Surrogate-model predictions

formula & space group & case & method & remark & result \\
\hline
β-silicon nitride & - & complex of In replacing Si and a native Si interstitial (In(Si)–Si(i)) & ML-predicted hybrid DFT (HSE06) & shallow levels aren't counted & transition level above valence band (+1/0) 3.46 eV \\
α-gallium nitride & - & complex of Fe replacing Ga and the Co interstitial (Fe(Ga)–Co(i)) & estimated hybrid DFT (HSE06) & shallow levels aren't counted & transition level above valence band (+1/0) 2.16 eV \\
IGZO & P2/m & complex of Ge replacing Ga and an O antisite on the Ga site (GeGa–OGa), modeled as an ordered alloy & estimated hybrid DFT (HSE06) & shallow levels aren't counted & transition level above valence band (+1/0) 2.11 eV \\
w-aluminum nitride & - & complex of Fe replacing Al and Fe replacing Al (FeAl–FeAl) & estimated hybrid DFT (HSE06) & shallow levels aren't counted & transition level above valence band (-1/-2) 3.99 eV \\
diamond cubic silicon & Fd-3m & complex of substitutional Pt and the vanadium interstitial & ML-hybrid DFT (HSE06) & shallow levels aren't counted & transition level above valence band (+1/0) 0.62 eV \\
3C-gallium phosphide & - & complex of Te replacing P and the Na interstitial (Te(P)–Na(i)) & ML-hybrid DFT (HSE06) & shallow levels aren't counted & transition level above valence band (+2/0) 2.16 eV \\
zircon-type hafnium silicate & - & oxygen divacancy (VO–VO) & ML-estimated hybrid DFT (HSE06) & shallow levels aren't counted & transition level above valence band (-3/-4) 6.93 eV \\
baddeleyite (zirconia) & - & complex of Li replacing Zr and Mg replacing Zr (LiZr–MgZr) & surrogate hybrid DFT (HSE06) & shallow levels aren't counted & transition level above valence band (-1/-3) 1.73 eV \\
quartz-type germanium dioxide & - & complex of C replacing O and the Mn interstitial (C(O)–Mn(i)) & estimated hybrid DFT (HSE06) & shallow levels aren't counted & transition level above valence band (0/-1) 4.74 eV \\
A-type lanthanum oxide & - & complex of As replacing La and the F interstitial (As(La)–F(i)) & ML-estimated hybrid DFT (HSE06) & shallow levels aren't counted & transition level above valence band (+2/+1) 0.57 eV \\
monoclinic hafnium oxide & - & complex of Be replacing Hf and N replacing O (BeHf–NO) & surrogate hybrid DFT (HSE06) & shallow levels aren't counted & transition level above valence band (+2/+1) 2.07 eV \\
ordered Hf0.5Zr0.5O2 & Pc & complex of Ge replacing Zr and S replacing O (GeZr–SO), modeled as an ordered alloy & ML-hybrid DFT (HSE06) & shallow levels aren't counted & transition level above valence band (+8/+6) 0.42 eV \\
h-BN & P63/mmc & Cu on B's site next to a vacancy of B & surrogate hybrid DFT (HSE06) & shallow levels aren't counted & transition level above valence band (+1/0) 0.63 eV \\
magnesium oxide & Fm-3m & complex of N replacing O and Sr replacing Mg (NO–SrMg) & ML-hybrid DFT (HSE06) & shallow levels aren't counted & transition level above valence band (+3/+2) 0.49 eV \\
beta-gallium oxide & - & complex of In replacing Ga and the F interstitial (In(Ga)–F(i)) & estimated hybrid DFT (HSE06) & shallow levels aren't counted & transition level above valence band (0/-1) 1.27 eV \\
zinc-blende ZnS & F-43m & complex of Si replacing Zn and the H interstitial (Si(Zn)–H(i)) & ML-estimated hybrid DFT (HSE06) & shallow levels aren't counted & transition level above valence band (+3/+1) 0.91 eV \\
anatase titanium dioxide & I41/amd & complex of C replacing O and Nb replacing Ti (CO–NbTi) & ML-estimated hybrid DFT (HSE06) & shallow levels aren't counted & transition level above valence band (+3/+2) 2.99 eV \\
molybdenite (molybdenum disulfide) & P63/mmc & complex of Al replacing Mo and Y replacing Mo (AlMo–YMo) & surrogate hybrid DFT (HSE06) & shallow levels aren't counted & transition level above valence band (-3/-4) 1.36 eV \\
C-type yttrium oxide & - & complex of Zn replacing Y and a missing O atom (ZnY–VO) & ML-estimated hybrid DFT (HSE06) & shallow levels aren't counted & transition level above valence band (+1/0) 3.68 eV \\
rhombohedral LaAlO3 & R-3c & B on La's site next to N on O's site & ML-estimated hybrid DFT (HSE06) & shallow levels aren't counted & transition level above valence band (+3/0) 1.81 eV \\
alpha-alumina & - & complex of Li replacing Al and the K interstitial (Li(Al)–K(i)) & ML-estimated hybrid DFT (HSE06) & shallow levels aren't counted & transition level above valence band (+1/0) 0.99 eV \\
wurtzite zinc oxide & - & complex of C replacing Zn and S replacing O (CZn–SO) & estimated hybrid DFT (HSE06) & shallow levels aren't counted & transition level above valence band (+2/0) 2.12 eV \\
cubic diamond (carbon) & - & complex of the Cu interstitial and the Na interstitial (Cu(i)–Na(i)) & ML-estimated hybrid DFT (HSE06) & shallow levels aren't counted & transition level above valence band (+2/+1) 1.96 eV \\
quartz (silica) & P3221 & complex of F replacing O and the C interstitial (F(O)–C(i)) & ML-hybrid DFT (HSE06) & shallow levels aren't counted & transition level above valence band (+3/+2) 0.97 eV \\